{"formula": "RaSiSe3", "sg": "P21/c", "xc": "ML-r²SCAN+rVV10", "hole effective mass m_h* [m0]": 1.6}
{"formula": "TiTaW3Cd", "sg": "P4/nmm", "xc": "ML-DFT-PBEsol", "formation energy [eV atom⁻¹]": 0.0}
{"formula": "BaCa8O14", "sg": "Pbam", "xc": "ML-DFT (r2SCAN)", "κ_L (avg., isotopically pure, 300 K, r2SCAN-BTE) [W/(m·K)]": 3}
{"formula": "W2B on c-BN(110)", "xc": "ML-DFT (r2SCAN)", "specific interface energy γ_i [J m⁻²]": 4.5}
{"formula": "Na2ZnS2", "sg": "Ibam", "case": "(010) surface, from the bulk band edges", "xc": "ML-hybrid DFT (HSE06)", "IP [eV]": 5.4}
{"formula": "monolayer TiS3 on Pb(111)", "xc": "ML-r²SCAN+rVV10", "ideal work of separation (unrelaxed) [J m⁻²]": 0.5}
{"formula": "HoNaP4O12", "sg": "P21/c", "xc": "ML-DFT (r2SCAN)", "bulk modulus B [GPa]": 58}
{"formula": "Sc3Si5 on 3C-SiC(001)", "xc": "ML-r²SCAN with HSE06 band edges", "remark": "this method failed a lab check", "Schottky barrier Φ_n [eV]": 0.1}
{"formula": "C14H15NOS (111) surface", "sg": "Pc", "case": "from the bulk band edges", "xc": "ML-hybrid DFT (HSE06)", "IP [eV]": 5.8}
{"formula": "CuSr2S3", "sg": "Immm", "xc": "ML-DFT (r2SCAN)", "bulk modulus B [GPa]": 56}
{"formula": "a-Sc0.55Si0.26Al0.19O1.63", "xc": "ML-hybrid DFT (HSE06)", "remark": "a learned potential made the glass", "estimated E_g including tail states [eV]": 5.4}
{"formula": "crystalline Ti3MoN4 on amorphous HfO2", "xc": "ML-DFT (r2SCAN)", "remark": "a learned potential made the glass; this method failed a lab check", "effective work function of the metal on the dielectric [eV]": 3.8}
{"formula": "C3H10V2O2", "sg": "Pna21", "xc": "ML-hybrid DFT (HSE06)", "estimated bandgap energy [eV]": 3.1}
{"formula": "MgPd4Cu", "sg": "C2/m", "xc": "ML-DFT (r2SCAN)", "modulus of rigidity (G) [GPa]": 49}
{"formula": "Ni3FeZn4", "sg": "I4/mmm", "xc": "ML-DFT (r2SCAN)", "electrical resistivity at 300 K [μΩ cm]": 11}
{"formula": "bilayer TaTe2", "xc": "ML-r²SCAN+rVV10", "remark": "this method failed a lab check", "work of separation [J m⁻²]": 0.41}